{"formula": "MgNbF6", "sg": "C2/m", "xc": "ML-r2SCAN and HSE06", "static dielectric constant κ": 5.26}
{"formula": "RbLaO2", "sg": "Fmmm", "xc": "ML-r2SCANh", "static dielectric constant κ": 17.3}
{"formula": "Fr12ZnNb14S42", "sg": "P1", "xc": "ML-r²SCAN", "static dielectric constant κ": 9.7}
{"formula": "Ca5Fe3Si4NiAgO19", "sg": "P21", "xc": "ML-r2SCAN+U, with HSE06's ε∞", "static dielectric constant κ": 12.5}
{"formula": "RbUSe2Cl", "sg": "P2_1/m", "xc": "ML-r2SCAN and r2SCAN+rVV10", "static dielectric constant κ": 10.0}
{"formula": "Ba3SrP2Se", "sg": "I4_1/amd", "xc": "ML-r2SCAN and r2SCAN+rVV10", "static dielectric constant κ": 27.7}
{"formula": "GeNb2O5Se", "sg": "Pnma", "xc": "ML-r2SCANh", "static dielectric constant κ": 30.1}
{"formula": "Zn2P2O7", "sg": "P2_1/c", "xc": "ML-r2SCAN+U and HSE06", "static dielectric constant κ": 9.4}